Estimated by a model fitted to DFT

According to ML-HSE06, the C_Al substitutional defect as a nearest neighbour of Sr substituting for Al in α-Al2O3 (remark: shallow levels aren't counted) has a CBM-referenced depth of ε(-2/-3) of 1.79 eV.

At the estimated HSE06 hybrid DFT level, a C interstitial adjacent to a vanadium interstitial in Si shows an E_bind (positive = bound) for neutral pair from neutral constituents of 2.29 eV.

According to ML-predicted DFT-HSE06, a vanadium interstitial neighboring C at the O position in monoclinic hafnium dioxide (remark: shallow levels aren't counted) has a (6+/5+) charge transition level above the VBM of 1.94 eV.

According to ML-HSE06, the first-neighbour pair formed by Y substituting for Ga and W substituting for Ga in ZB GaAs (remark: shallow levels aren't counted) has a E_C − ε(+1/0) of 0.34 eV.

At the estimated HSE06 level, an extra, interstitial copper atom beside lutetium in place of one boron atom in cubic BN (remark: shallow levels aren't counted) shows a ε(+2/+1) measured down from the conduction band edge of 4.51 eV.

According to ML-estimated HSE06, a complex of the Ga-on-Zr substitution and substitutional B on the Zr site at nearest-neighbour separation in monoclinic ZrO2 (P21/c) (remark: shallow levels aren't counted) has a position of the +1/0 level above the VBM of 0.7 eV.

According to ML-estimated HSE06, a complex of La at a Mg site and a F_i interstitial in MgO (Fm-3m) has a binding energy at E_F = mid-gap of 0.88 eV.

At the ML-predicted HSE06 level, Fe on Ga's site next to interstitial K in wurtzite GaN shows a fixed-charge binding energy (q = +1) of 0.11 eV.

According to ML-estimated HSE06, a single P atom replacing Zn paired with Ga substituting for Zn at nearest-neighbour distance in wurtzite ZnO (remark: shallow levels aren't counted) has a +4/+2 charge-state transition energy above the VBM of 1.33 eV.

According to ML-predicted HSE06, Be occupying one Ga site directly beside Mo substituting for Ga in β-Ga2O3 (remark: shallow levels aren't counted) has a ε(+2/+1) above the valence band maximum of 1.79 eV.

At the ML-predicted HSE06 level, Ti on Zn's site next to interstitial Li in zinc-blende ZnSe (F-43m) (remark: shallow levels aren't counted) shows a location of ε(+2/+1) above the valence band edge of 1.11 eV.

According to estimated HSE06, Zn on Ge's site next to interstitial H in quartz-type GeO2 (remark: shallow levels aren't counted) has a transition level above valence band (0/-1) of 1.72 eV.

According to estimated HSE06, Ag interstitial in the +2 charge state in Si2N2O (orthorhombic) has an activation energy for migration of 0.43 eV.

At the ML-HSE06 level, a Pd_C substitution paired with a Mn_i interstitial in 3C-SiC shows a binding energy in the neutral charge state of 2.37 eV.

According to ML-estimated HSE06, a complex of zinc in place of one indium atom and the oxygen vacancy in bixbyite In2O3 has a binding energy (positive if they attract) (Zn_In(0) + v_O(+2) → Zn_In–v_O(+2)) of 0.85 eV.

At the estimated HSE06 level, Se occupying one O site as a nearest neighbour of a single Cl atom replacing O in rutile TiO2 (P42/mnm) (remark: shallow levels aren't counted) shows a E(+5/+3) − E_VBM of 0.78 eV.